crystal  symmetry  theory  remark  highest-frequency Γ mode without LO–TO splitting [cm-1]
SrAl2Cl8  P2/c  ML-r²SCAN+rVV10  without LO-TO splitting  544